Calculated results with some random noise added

According to approximate hybrid DFT (HSE06), Al replacing Hf neighboring F replacing O (AlHf–FO) in HfZrO4 (HZO) (Pc, #7) (modeled as an ordered alloy) has an acceptor ionization energy (-1/0) of 5.62 eV.